Approximate values from a learned model (not simulated directly):

| Crystal | Space group | Method | −ε_1/ε_2 at 633 nm |
|---|---|---|---|
| orthorhombic Ba3In8As3 | Immm | ML-r2SCAN+rVV10 | 0.09 |
| orthorhombic Sc5ZrRu6 | Immm | ML-DFT-r2SCAN | 0.00 |